Task: estimate the ML-r²SCAN+U result for the (001) surface of Li2MnGeO4 (P-1).
Answer: predicted electronic band gap of the surface 2.5 eV

Task: estimate the ML-r²SCAN result for HoScGa (Pnma).
Answer: cohesion energy 4.3 eV/atom